Calculated results with some random noise added

| Crystal | Symmetry | Case | Functional | Remark | Result |
|---|---|---|---|---|---|
| silicon | - | complex of phosphorus at a silicon site and a C_i interstitial | approximate HSE06 | - | binding energy of the complex formed via P_Si(+1) + C_i(-1) → P_Si–C_i(0) 1.32 eV |
| zinc-blende CdTe | - | extra H atom between lattice sites and the Ga_Cd substitutional defect on neighbouring sites | approximate HSE06 | - | binding energy (positive if they attract) (between neutral defects) 1.45 eV |
| sapphire (Al2O3) | - | C-on-O substitution next to H at an interstitial site | approximate HSE06 | - | pair binding energy (C_O(-2) + H_i(+1) → C_O–H_i(-1)) 4.03 eV |
| beta-Ga2O3 | - | nearest-neighbour pair of a single Zn atom replacing Ga and substitutional Fe on the Ga site | approximate HSE06 | - | reaction energy gain for Fe_Ga(0) + Zn_Ga(0) → Fe_Ga–Zn_Ga(0) 0.2 eV |
| rhombohedral LaAlO3 | - | interstitial H and the N_O substitutional defect side by side | approximate HSE06 | the host may rearrange around N_O–H_i(+2) | binding energy (positive if they attract) (N_O(+1) + H_i(+1) → N_O–H_i(+2)) 0.51 eV |
| zinc-blende GaAs | F-43m | Cu_Ga-V_As pair | approximate HSE06 | v_As can rearrange into a lower defect | binding energy, neutral complex from neutral partners 2.3 eV |
| 2H-WS2 | - | N_S-V_S complex | approximate HSE06 | N_S–v_S(-2) has its parts in two layers | binding energy (positive if they attract) (N_S(-1) + v_S(-1) → N_S–v_S(-2)) -0.58 eV |
| HfZrO4 | Pc | nearest-neighbor pair of substitutional La on the Hf sublattice and a F_O substitution, an ordered alloy | approximate HSE06 | - | neutral complex dissociation energy 5.22 eV |
| α-quartz SiO2 | - | nearest-neighbour configuration of N substituting for O and Zr at a site normally held by Si | approximate HSE06 | - | complex binding energy, N_O(+1) + Zr_Si(0) + h⁺ → N_O–Zr_Si(+2) 1.96 eV |
| c-BN | - | S_N-V_B complex | approximate HSE06 | - | binding energy for E_F pinned at mid-gap 4.02 eV |
| hexagonal La2O3 | - | Ge_La-Zr_La pair | approximate HSE06 | Ge_La–Zr_La(0) has rearranged away from the named sites; the host may rearrange around Ge_La–Zr_La(0); a level of Zr_La(0) may be missing | binding energy with pair and constituents neutral 3.02 eV |
| rutile SnO2 | - | Sb occupying one Sn site adjacent to Sb at a site normally held by Sn | approximate HSE06 | - | binding energy (positive if they attract) (Sb_Sn(+1) + Sb_Sn(+1) → Sb_Sn–Sb_Sn(+2)) -0.9 eV |